Estimated by a model fitted to DFT

V_Al-mediated Zr_Al diffusion in AlAs (charge state -2) was studied in estimated DFT (r2SCAN), where its migration barrier equals 1.98 eV.
A vacancy of Si next to interstitial K in α-quartz SiO2 (P3221) was studied in surrogate hybrid DFT (HSE06), where its binding energy of the complex (neutral defects, energy cost of separating the pair) equals 6.55 eV.
Interstitial Br diffusion in GaSb (charge state -1) was studied in estimated DFT (r2SCAN), where its migration barrier equals 0.91 eV.
The Ni-Y pair (Niᵢ–Y_Cd) in CdTe was studied in estimated hybrid DFT (HSE06), where its binding energy of the complex (Y_Cd• + Niᵢ× → (Y_Cd–Niᵢ)•, energy cost of separating the pair) equals 0.1 eV.
Within ML-estimated hybrid DFT (HSE06), a vacancy of O next to interstitial C in ceria (CeO2) (Fm-3m) is found to have a binding energy of the complex (V_O•• + Cᵢ•• → (V_O–Cᵢ)••••, energy cost of separating the pair) of 0.77 eV.
Within ML-predicted hybrid DFT (HSE06), the Co-W pair (Coᵢ–W_In) in cubic In₂O₃ is found to have a binding energy of the complex (neutral defects, energy cost of separating the pair) of -0.43 eV.
Ru migration by the interstitial mechanism in InGaAs2 (P-4m2) (ordered zinc-blende, charge +1) was studied in ML-DFT (r2SCAN), where its migration barrier equals 0.54 eV.
The Re-C pair (Re_B–C_B) in cubic BN (F4̄3m) was studied in ML-estimated hybrid DFT (HSE06), where its binding energy of the complex (C_B• + Re_B′ → (C_B–Re_B)×, energy cost of separating the pair) equals 1.5 eV.
Within ML-predicted hybrid DFT (HSE06), the Zn-Be pair (Zn_Cu–Be_Cu) in cubic Cu₂O (Pn3̄m) (remark: shallow levels aren't counted) is found to have a (+1/0) thermodynamic transition level above the valence band edge of 1.27 eV.
V_Si-mediated S_Si diffusion in cubic NiSi₂ (Fm3̄m) (fluorite-type) was studied in surrogate DFT (r2SCAN), where its migration barrier equals 1.55 eV.
Within surrogate hybrid DFT (HSE06), the H-Sr pair (Hᵢ–Sr_Ti) in anatase (TiO₂) is found to have a binding energy of the complex (Sr_Ti× + Hᵢ• → (Sr_Ti–Hᵢ)•, energy cost of separating the pair) of 0.19 eV.
Within ML-predicted hybrid DFT (HSE06), the vacancy-Ta pair (V_Al–Ta_Al) in α-Al₂O₃ is found to have a binding energy of the complex (Ta_Al•• + V_Al′′′ → (Ta_Al–V_Al)′, energy cost of separating the pair) of 3.15 eV.
Within ML-hybrid DFT (HSE06), the F-C pair (Fᵢ–C_Ga) in GaN (remark: shallow levels aren't counted) is found to have a (+2/+1) thermodynamic transition level above the valence band edge of 0.46 eV.
Within estimated hybrid DFT (HSE06), I on Si's site next to interstitial N in diamond cubic Si (Fd-3m) is found to have a binding energy of the complex (neutral defects, energy cost of separating the pair) of 1.45 eV.
Within surrogate hybrid DFT (HSE06), a vanadium interstitial defect neighboring a La substitutional on Hf in orthorhombic HfO₂ (Pca2₁) is found to have a binding energy of the complex (Fermi level at the conduction band minimum, energy cost of separating the pair) of 0.09 eV.
Interstitial Ta diffusion in tetragonal SnO (P4/nmm) (tetragonal, charge state +1) was studied in estimated DFT (r2SCAN), where its migration barrier equals 1.33 eV.